* crystalline Hf3NbC4 on amorphous HfO2 with 4.5 O/nm² between them: ML-DFT-r2SCAN (remark: a learned potential made the glass; this method failed a lab check) effective work function (EWF) 3.6 eV
* crystalline Zr3MoC4 on amorphous HfO2: ML-DFT-r2SCAN (remark: a learned potential made the glass; this method failed a lab check) effective work function (EWF) 4.2 eV
* a-HfO2 with a largely disordered RuMg overlayer: ML-DFT-r2SCAN (remark: a learned potential made the glass; this method failed a lab check) effective work function (EWF) 3.8 eV
* a-HfSiO4 with a NbRu overlayer: ML-DFT-r2SCAN (remark: a learned potential made the glass; this method failed a lab check) effective work function (EWF) 4.3 eV